Output of a DFT surrogate for real and hypothetical materials (not first-principles results)

[ML-r²SCAN] AuPd8Y3Ca8 (space group Pmmm, No. 47): intraband plasma frequency = 3.68 eV
[ML-r2SCAN+rVV10] ThCo2Pb2Se5 (space group C2/m, No. 12) (remark: without LO-TO splitting): highest optical phonon frequency at Γ = 236 cm^-1